compound, space group, method, maximum atomic magnetic moment μ_max [Bohr magnetons]
TiMnH, P4/nmm, ML-r2SCAN+D4, 3.32